Values estimated by a neural network for materials that may not exist (not calculations)

Q: What does ML-r2SCAN+rVV10 give for a-S-Al-In-Ge (10 at.% Al, 9 at.% In and 6 at.% Ge, balance S) (remark: a learned potential made the glass)?
A: The per-atom formation energy is -0.41 eV atom⁻¹.

Q: What does ML-r²SCAN give for amorphous Ni69Cu18Si13 (remark: a learned potential made the glass)?
A: The per-atom formation energy is -0.08 eV atom⁻¹.